Predictions of a model fitted to DFT:

We ran ML-r2SCAN on Fe2LaSe4 (P-1) and found that its compression modulus is 44.3 GPa.
When KUAs₂Se₆ (P2₁/c) is calculated with ML-r2SCAN+rVV10, the compression modulus is 20.7 GPa.
When Y₂As₃IrWO₁₅ (P4₂/mnm) is calculated with ML-r2SCAN+rVV10, the compression modulus is 164 GPa.
When KCaFeO₂F₂ (P2₁) is calculated with ML-r2SCAN+U, the compression modulus is 67 GPa.
When TbScP (I4/mmm) is calculated with ML-r2SCAN, the compression modulus is 87 GPa.
We ran ML-r2SCAN on Ba₃YB₂C₅ (R3̄m) and found that its compression modulus is 76 GPa.
We ran ML-r2SCAN on Ti₅Rh₃ (P4/mmm) and found that its compression modulus is 177 GPa.
We ran ML-LDA on Sc₂MgNi (P4/mmm) and found that its compression modulus is 73 GPa.